BeHgS2 (P3m1), neutral Hg vacancy, Hg-rich by ML-r²SCAN => formation enthalpy 1.51 eV
Sr$_{6}$ScInB$_{6}$O$_{18}$ (R$\bar{3}$) by ML-r2SCAN0 => static dielectric constant κ 10.1
Pd(100)/Rh$_{2}$S$_{3}$(100) interface by ML-r2SCAN+rVV10 (remark: this method failed a lab check) => W$_{sep}$ 2.56 J/m^2
Sc$_{2}$AsO (R$\bar{3}$m) by ML-r²SCAN => compression modulus 122 GPa
amorphous Si$_{0.79}$La$_{0.15}$Al$_{0.06}$O$_{x}$N$_{y}$ (N/(N+O) = 0.81) by ML-r2SCAN+rVV10 (remark: a learned potential made the glass) => elastic modulus (E) 179 GPa
amorphous P$_{86}$Si$_{14}$ by ML-r²SCAN (remark: a learned potential made the glass) => formation energy E$_{f}$ -0.01 eV per atom
PuCa$_{3}$Na$_{2}$O$_{6}$(001) surface (C2/m) by ML-r2SCAN+U => surface energy γ 0.89 J/m^2
K$_{3}$TiO$_{3}$NH$_{2}$ (P$\bar{1}$) by ML-r²SCAN => heat of formation -1.74 eV per atom
Ni$_{2}$TaZr$_{2}$H$_{4}$ (Fm$\bar{3}$m) by ML-r²SCAN => compression modulus 177 GPa
Pt$_{9}$YCa$_{2}$ (R$\bar{3}$m), Pt and Ca on each other's sites, charge: 0 by ML-r²SCAN => energy required to interchange two atoms on nearby lattice sites 2.89 eV
InCdPS (R3m), Ge-for-In substitution, under the most favorable growth conditions for the defect by ML-r2SCAN+rVV10 with HSE06 band edges (remark: further charges may be stable) => defect formation energy E^f for a mid-gap Fermi level 0.13 eV
GaFe$_{3}$Sc$_{2}$(0001) surface (P6$_{3}$/mmc) by ML-r²SCAN => surface energy γ 1.91 J/m^2
ScAsO3 (P6322), (0001) surface by ML-r2SCAN+rVV10 => IP 6.09 eV
Ba4In2Te2Se5 (P4/mbm), Al on In's site by an ML model of the study of a defect (r2SCAN+rVV10, against HSE06's band edges) (remark: further charges may be stable) => E$_{form}$ (mid-gap Fermi level, growth conditions favoring the defect) -0.04 eV
AlInAs$_{2}$(112) [zincblende (110)]/GeSe(100) interface by ML-r2SCAN+rVV10 (remark: this method failed a lab check) => W$_{sep}$ 0.37 J/m^2
TaC on 3C-SiC(110) by ML-r²SCAN => interface energy 2.72 J/m^2
Zr$_{7}$SrN$_{10}$ (Pc), calculated at 300 K by ML-r²SCAN => monoisotopic lattice thermal conductivity 4.0 W/mK
non-crystalline silicon lanthanum oxide (La/(Si+La) = 0.09) by ML-HSE06 (remark: a learned potential made the glass) => estimated bandgap energy with band tails included 6.06 eV
Ni$_{2}$Se$_{3}$ (Pm$\bar{3}$m) by ML-r²SCAN => room-temperature resistivity 35.9 μΩ cm
amorphous SiO2/HfO2 with an oxide layer of 50% Te and 50% V by ML-r²SCAN (remark: a learned potential made the glass; this method failed a lab check; the HfO2 is largely crystalline) => threshold voltage shift -0.665 V
Ta4Cr2AgTe11 (R-3m) by ML-HSE06 => estimated energy band gap 0.00 eV
monolayer TiS$_{3}$/Re(10$\bar{1}$0) by ML-r2SCAN+rVV10 => W$_{ad}$ (unrelaxed) 5.09 J/m^2
Ce2RhIn8 (P4/mmm), (001) surface by ML-r²SCAN => electron work function 3.71 eV
CdV$_{2}$Tb$_{2}$GeS$_{8}$ (Cc), F-for-S substitution by an ML model of the study of a defect (r2SCAN+rVV10, against HSE06's band edges) (remark: further charges may be stable) => E$_{form}$ (mid-gap Fermi level, growth conditions favoring the defect) 1.12 eV